* ZnAl3As3S (010) [Pmn21]: ML-r2SCAN meta-GGA ionization potential 5.4 eV
* TaY on amorphous SiO2: ML-r2SCAN meta-GGA (remark: a learned potential made the glass) unrelaxed work of separation 3.0 J/m²
* Al [Fm-3m], dilute Hf solute: ML-r2SCAN meta-GGA heat of solution from its element -1.1 eV
* magnesium cadmium oxide Mg5CdO6 [C2/m], Al_Mg, at the allowed chemical potentials that minimize its formation energy: ML-r2SCAN with HSE06 band edges (remark: further charges may be stable) formation energy with Fermi level in mid gap 0.4 eV
* Zn0.1875Cd0.8125Te/Hg0.375Cd0.625S0.3125Te0.6875 on CdTe(001): ML-HSE06 with spin–orbit coupling (remark: this method failed a lab check) hole barrier from the first layer into the second -0.1 eV
* Ti7Al3Re6RhW [Cmmm]: ML-r2SCAN, from the Fermi surface mean plasma frequency 3.3 eV
* PdCu3Ga8 intermetallic [Pm-3m]: ML-r2SCAN meta-GGA bulk modulus 97 GPa
* thallium titanium nitride TlTi5N4 [R-3m]: ML-r2SCAN meta-GGA estimated band gap 0.0 eV
* amorphous Sb–Se–S (18 at.% Sb, 49 at.% Se and 33 at.% S): ML-r2SCAN+rVV10 (remark: a learned potential made the glass) density 4.0 g/cm³
* Y2Rh2Zn intermetallic [C2/c], (100) surface: ML-r2SCAN meta-GGA surface energy 1.3 J/m2
* amorphous Sn–As–Sb–Se (7 at.% Sn, 21 at.% As, 13 at.% Sb and 59 at.% Se): ML-r2SCAN+rVV10 (remark: a learned potential made the glass) formation energy -0.1 eV/atom
* Cu3HgTeI3 [R3m]: ML-r2SCAN+rVV10 (remark: without LO-TO splitting) highest zone-center phonon 177 cm-1
* Mg2AlB6 [Pbam], (100) surface: ML-r2SCAN meta-GGA work function 4.1 eV
* La2O2Te(103) deposited on PbSe(110): ML-r2SCAN+rVV10 with HSE06 band edges valence offset (film less substrate) -0.2 eV
* amorphous Zr69Ir31 oxynitride with 55% N: ML-r2SCAN meta-GGA (remark: a learned potential made the glass) static dielectric constant 29
* amorphous Si-Sc-Ti-O-N (cation ratio Si:Sc:Ti = 63:27:10, N/(N+O) = 0.09): an ML model of a learned potential density 2.7 g/cm³
* amorphous Ge–As–Te (16 at.% Ge, 44 at.% As and 40 at.% Te): an ML model of a learned potential density 5.1 g/cm³
* KNbO3/PbZrO3, pseudomorphic on KTaO3(001): an ML model of a dielectric-dependent hybrid with spin–orbit coupling (remark: this method failed a lab check) hole barrier from the first layer into the second -0.7 eV
* Sr2Cu3In intermetallic [Fmmm]: ML-r2SCAN meta-GGA estimated band gap 0.0 eV
* cesium protactinium plutonium selenide Cs2PaPu2Se6 [C2/m]: ML-r2SCAN+rVV10 electron effective mass 11 m_e
* hafnium titanium aluminum sulfide Hf4Ti2Al3S3 [C2/c]: ML-r2SCAN meta-GGA formation energy -1.0 eV/atom
* amorphous Bi60La40 oxide: ML-r2SCAN+rVV10 (remark: a learned potential made the glass) formation energy -2.3 eV/atom
* Ba4AsSe3 (221) [Pm-3m]: ML-r2SCAN+rVV10 work function 3.4 eV
* Al0.375Ga0.625As0.1875Sb0.8125/GaSb on GaSb(001): ML-HSE06 with spin–orbit coupling (remark: this method failed a lab check) electron barrier from the first layer into the second -0.1 eV